Estimated by a model fitted to DFT

{"compound": "sinoite (Si2N2O)", "system": "C–Mg complex (C(N)–Mg(Si))", "method": "surrogate HSE06", "E_bind for (C(N)–Mg(Si))^2+ formed from C(N)^+ + Mg(Si)^+ (> 0 is attractive) [eV]": 2.33}
{"compound": "ceria (CeO2)", "system": "Sc–N complex (Sc(Ce)–N(i))", "method": "ML-estimated HSE06", "E_bind for (Sc(Ce)–N(i))^4+ formed from Sc(Ce)^- + N(i)^5+ (> 0 is attractive) [eV]": 1.92}